Machine-learning estimates, not calculations

With ML-estimated HSE06, we obtain for the first-neighbour pair formed by Zr at a site normally held by Hf and one Na atom in an interstitial position in monoclinic HfO2 (remark: shallow levels aren't counted) a +1/0 level relative to the VBM of 5.22 eV.